Surrogate-model predictions

ferroelectric orthorhombic HfO<sub>2</sub>, Be interstitial next to the Na interstitial (Be<sub>i</sub>–Na<sub>i</sub>)
functional: ML-HSE06 hybrid DFT
remark: shallow levels aren't counted
(3+/+) thermodynamic transition level above the valence band edge: 4.14 eV